Compound & Space group & Theory & Remark & Result \\
\hline
junction between InGaP (18.75% In) and InAlP (6.25% In) on GaP(001) & - & ML-HSE06+SOC & this method failed a lab check & barrier height for holes going from In0.1875Ga0.8125P to In0.0625Al0.9375P 0.59 eV \\
RuAl (110)/rutile-type RuO2 (110) & - & ML-r2SCAN+rVV10 & this method failed a lab check & work of separation 2.76 J/m² \\
In0.8125Ga0.1875As/ZnTe on Zn0.125Cd0.875Se(001) & - & ML-HSE06+SOC & this method failed a lab check & barrier height for electrons going from In0.8125Ga0.1875As to ZnTe 1.53 eV \\
W3Mo/SiO2 interface & - & ML-r²SCAN & a learned potential made the glass; this method failed a lab check & effective metal work function 4.10 eV \\
NbRh on diamond(110) & - & ML-r²SCAN & - & interface energy per unit area 3.72 J/m² \\
Sr3RaS4 & Pmm2 & ML-r2SCAN+rVV10 & - & effective mass of a hole (m*_h) 0.98 mₑ \\
orthorhombic Sr3CaO4 & Cmmm & ML-r²SCAN & - & formation energy per atom -3.02 eV per atom \\
Pa-3 MgTe2(100) on P21/m Bi2In4S9(100) & - & ML-r2SCAN+rVV10 with HSE06 band edges & - & barrier height for holes going from MgTe2 to Bi2In4S9 1.55 eV \\